{"compound": "ZrTi/amorphous Al2O3", "method": "ML-r2SCAN", "remark": "a learned potential made the glass; this method failed a lab check", "effective work function (EWF) [eV]": 3.7}
{"compound": "Cu4PaPt2SiTi4", "space_group": "P63/mmc", "method": "ML-r2SCAN", "formation energy per atom [eV/atom]": -0.5}
{"compound": "glassy Si0.81Sr0.19OxNy (N/(N+O) = 0.17)", "method": "ML-HSE06", "remark": "a learned potential made the glass", "predicted bandgap with tail states [eV]": 4.6}
{"compound": "Ag5Au6Zn", "space_group": "Cmmm", "system": "(010) surface", "method": "ML-r2SCAN", "E_vac − E_F [eV]": 4.7}
{"compound": "Al4Gd2O9", "space_group": "Pbam", "system": "Pb_{Gd} defect", "method": "ML-HSE06", "remark": "further charges may be stable", "ε(+/0) − E_v [eV]": 1.2}
{"compound": "(201) BiCa2FeO6 surface", "space_group": "C2/m", "method": "ML-r2SCAN+U+rVV10", "ionisation energy [eV]": 5.0}
{"compound": "glassy Si0.94Ge0.06OxNy (N/(N+O) = 0.65)", "method": "ML-r2SCAN+rVV10", "remark": "a learned potential made the glass", "density [g/cm3]": 3.0}
{"compound": "La2In9As3O24", "space_group": "R3", "system": "In and As on each other's sites, charge: 0", "method": "ML-r2SCAN", "energy required to interchange two atoms on nearby lattice sites [eV]": 1.2}
{"compound": "monolayer WSe2 on Au(111)", "method": "ML-r2SCAN+rVV10", "unrelaxed W_sep [J/m2]": 0.6}
{"compound": "Cr3B4 on 4H-SiC(0001)", "method": "ML-r2SCAN with HSE06 band edges", "remark": "this method failed a lab check", "φ_Bn [eV]": 1.1}
{"compound": "glassy Ta0.36Ge0.35W0.29O2.47", "method": "ML-r2SCAN+rVV10", "remark": "a learned potential made the glass", "Young's modulus (Y) [GPa]": 53}
{"compound": "glassy As19Se39Si14Te28", "method": "an ML model of a learned potential", "density [g/cm3]": 4.2}
{"compound": "AgPdS3Sc", "space_group": "P212121", "method": "ML-HSE06", "predicted band gap E_g [eV]": 1.5}
{"compound": "Ti alloyed with Y (T = 550 K)", "method": "ML-r2SCAN", "free energy of solute segregation to grain boundaries [eV]": -0.3}
{"compound": "O8Pt6Sc", "space_group": "Fm-3m", "method": "ML-r2SCAN", "unscreened plasma frequency [eV]": 2.2}
{"compound": "B4Ba2Se13", "space_group": "P21/c", "system": "Cl_{Se} defect", "method": "ML-HSE06", "remark": "further charges may be stable", "ε(+/0) − E_v [eV]": 0.8}
{"compound": "C2IZr3", "space_group": "C2/m", "method": "ML-r2SCAN", "room-temperature resistivity [μΩ-cm]": 41}
{"compound": "cubic GeTe(110)/SnF2(110) (Fm-3m)", "method": "ML-r2SCAN+rVV10 with HSE06 band edges", "band offset VBM(GeTe) − VBM(SnF2) [eV]": 2.5}
{"compound": "(001) CO6Sb3 surface", "space_group": "P21", "method": "ML-r2SCAN+rVV10", "ionisation energy [eV]": 5.9}
{"compound": "amorphous Ge15Sb12Se70Te3", "method": "ML-r2SCAN+D3", "remark": "a learned potential made the glass", "per-atom formation energy [eV/atom]": -0.1}
{"compound": "La(111) in contact with rock salt-structured NaCl(001)", "method": "ML-r2SCAN+rVV10", "remark": "this method failed a lab check", "ideal work of separation (W_sep) [J/m2]": 0.4}
{"compound": "glassy B0.76Al0.17Ta0.07O1.57", "method": "ML-r2SCAN+rVV10", "remark": "a learned potential made the glass", "Young's modulus (Y) [GPa]": 42}
{"compound": "AsF6KNi", "space_group": "P3", "method": "ML-r2SCAN+U", "electron band mass [m_e]": 19}
{"compound": "Li7HfMg4Ag4", "space_group": "F-43m", "method": "ML-PBEsol", "predicted band gap E_g [eV]": 0.0}
{"compound": "Au(001) in contact with fluorite-structured BaF2(110)", "method": "ML-r2SCAN+rVV10 with HSE06 band edges", "φ_Bn [eV]": 4.9}
{"compound": "In2AsP(001) with a Ni2Si overlayer", "method": "ML-r2SCAN", "interface energy [J/m2]": 1.3}
{"compound": "3C-SiC(001) with a NiSi overlayer", "method": "ML-r2SCAN with HSE06 band edges", "remark": "this method failed a lab check", "φ_Bn [eV]": 0.5}
{"compound": "BiP2S6Tl", "space_group": "P21", "method": "ML-HSE06", "predicted band gap E_g [eV]": 2.6}
{"compound": "single-layer MoSSe (Se side down) on a VTe2 electrode", "method": "ML-r2SCAN+rVV10", "unrelaxed W_sep [J/m2]": 0.3}
{"compound": "GaSb/Al0.9375Ga0.0625As0.8125Sb0.1875 on InP(110)", "method": "ML-HSE06 with spin–orbit coupling", "remark": "this method failed a lab check", "band offset CBM(Al0.9375Ga0.0625As0.8125Sb0.1875) − CBM(GaSb) [eV]": 0.1}
{"compound": "AsFO", "space_group": "P21/m", "system": "V_{F} defect", "method": "ML-HSE06", "remark": "further charges may be stable", "ε(0/-) − E_v [eV]": 3.4}
{"compound": "Re(0001) in contact with B-terminated aluminium diboride-structured TiB2(0001)", "method": "ML-r2SCAN+rVV10", "remark": "this method failed a lab check", "ideal work of separation (W_sep) [J/m2]": 5.6}